Machine-learning estimates, not calculations

rock-salt TbAs(100) on a tetragonal Ba2ZnN2(101) substrate
functional: ML-predicted r2SCAN+rVV10
remark: this method failed a lab check: work of separation
ideal work of separation (W_sep): 0.8 J/m2

R-3m Ti5Al2C3(0001) on Cmc21 Rb2S3(010)
functional: ML-predicted r2SCAN+rVV10
remark: this method failed a lab check: work of separation
ideal work of separation (W_sep): 3.6 J/m2

rutile RuO2(110) on an orthorhombic PdSi(011) substrate
functional: ML-predicted r2SCAN+rVV10
ideal work of separation (W_sep): 2.3 J/m2

Pt(001)/NaTaO3(010) interface
functional: ML-predicted r2SCAN+rVV10
remark: this method failed a lab check: a work of adhesion's change between two substrates
separation work: 1 J/m2

bcc W(100) on a tetragonal FeNi(100) substrate
functional: ML-predicted r2SCAN+rVV10
ideal work of separation (W_sep): 5.1 J/m2

rhombohedral Bi3Se4(0001) on a hexagonal Nb4AlC3(0001) substrate
functional: ML-predicted r2SCAN+rVV10
ideal work of separation (W_sep): 3 J/m2

tetragonal Ta2B(001) on a spinel ZnCr2O4(100) substrate
functional: ML-predicted r2SCAN+rVV10
remark: this method failed a lab check: work of separation
ideal work of separation (W_sep): 4.4 J/m2

Be(0001)/corundum-structured In2O3(01−12) interface
functional: ML-predicted r2SCAN+rVV10
remark: this method failed a lab check: a work of adhesion's change between two substrates
separation work: 2 J/m2

fcc Au(100) on a rhombohedral CdCN2(01-12) substrate
functional: ML-predicted r2SCAN+rVV10
remark: this method failed a lab check: work of separation
ideal work of separation (W_sep): 0.8 J/m2

Heusler Co2FeSi(110) on a L12 CuAu3(110) substrate
functional: ML-predicted r2SCAN+rVV10
ideal work of separation (W_sep): 3.1 J/m2

hexagonal Ru7B3(0001) on a cubic AlP(111)A substrate
functional: ML-predicted r2SCAN+rVV10
remark: this method failed a lab check: work of separation
ideal work of separation (W_sep): 3.7 J/m2

fcc Pt(100) on a rhombohedral RbTmO2(10-11) substrate
functional: ML-predicted r2SCAN+rVV10
remark: this method failed a lab check: work of separation
ideal work of separation (W_sep): 0.8 J/m2

α-Ti3SiC2(0001) on a trigonal CaMg2N2(0001) substrate
functional: ML-predicted r2SCAN+rVV10
remark: this method failed a lab check: work of separation
ideal work of separation (W_sep): 1.6 J/m2

cubic LaB6(111) on a hexagonal Ta5N6(0001) substrate
functional: ML-predicted r2SCAN+rVV10
ideal work of separation (W_sep): 2.1 J/m2

Y(0001)/rutile-structured TiO2(101) interface
functional: ML-predicted r2SCAN+rVV10
remark: this method failed a lab check: a work of adhesion's change between two substrates
separation work: 3.1 J/m2

fcc Pt(110) on an orthorhombic SrGd2O4(001) substrate
functional: ML-predicted r2SCAN+rVV10
remark: this method failed a lab check: work of separation
ideal work of separation (W_sep): 1.8 J/m2

Heusler Co2FeSi(100) on a rhombohedral Ti8C5(01-12) substrate
functional: ML-predicted r2SCAN+rVV10
ideal work of separation (W_sep): 4.3 J/m2

hexagonal Cr2AlC(0001) on a trigonal HfS2(0001) substrate
functional: ML-predicted r2SCAN+rVV10
remark: this method failed a lab check: work of separation
ideal work of separation (W_sep): 1.7 J/m2

Pbcn W2C(010) on Cmcm CaAg(010)
functional: ML-predicted r2SCAN+rVV10
ideal work of separation (W_sep): 2.4 J/m2

P63/mmc La(0001) on R-3m CaCN2(01-12)
functional: ML-predicted r2SCAN+rVV10
remark: this method failed a lab check: work of separation
ideal work of separation (W_sep): 0.8 J/m2

Cmcm ScGe2(010) on R-3m Ba3As2O8(01-12)
functional: ML-predicted r2SCAN+rVV10
remark: this method failed a lab check: work of separation
ideal work of separation (W_sep): 1.1 J/m2

hexagonal ZrNi3(0001) on a cubic Cu3Au(111) substrate
functional: ML-predicted r2SCAN+rVV10
ideal work of separation (W_sep): 3.9 J/m2

orthorhombic Fe3Al2Si4(001) on a CrB-type NiB(010) substrate
functional: ML-predicted r2SCAN+rVV10
ideal work of separation (W_sep): 3.7 J/m2

P6222 NbSi2(10-11) on Cmcm HfTe5(010)
functional: ML-predicted r2SCAN+rVV10
ideal work of separation (W_sep): 1 J/m2

Os(0001)/N-ended Ti3AlN(001) interface
functional: ML-predicted r2SCAN+rVV10
remark: this method has passed no lab check, and failed one on pairs that react
separation work: 4.5 J/m2

rhombohedral SrCN2(11-20) on a hexagonal WS2(0001) substrate
functional: ML-predicted r2SCAN+rVV10
ideal work of separation (W_sep): 0.4 J/m2

P-4m2 Si3Ge(112) [diamond structure (110)] on Pnnm RuSb2(110)
functional: ML-predicted r2SCAN+rVV10
ideal work of separation (W_sep): 1.6 J/m2

tetragonal BaNb4O6(001) on a PbFCl-type BaHBr(001) substrate
functional: ML-predicted r2SCAN+rVV10
remark: this method failed a lab check: work of separation
ideal work of separation (W_sep): 0.4 J/m2

rhombohedral Ba3Nb2O8(0001) on a fluorite CaF2(111) substrate
functional: ML-predicted r2SCAN+rVV10
ideal work of separation (W_sep): 0.3 J/m2

hexagonal Mo2GaC(0001) on a tetragonal Ti2N(110) substrate
functional: ML-predicted r2SCAN+rVV10
ideal work of separation (W_sep): 4.5 J/m2

P21212 Pd7Se4(010) on P4/nmm Ba2OTe(001)
functional: ML-predicted r2SCAN+rVV10
remark: this method failed a lab check: work of separation
ideal work of separation (W_sep): 1 J/m2

hexagonal HfB2(0001) on a hexagonal WS2(0001) substrate
functional: ML-predicted r2SCAN+rVV10
remark: this method failed a lab check: work of separation
ideal work of separation (W_sep): 2.4 J/m2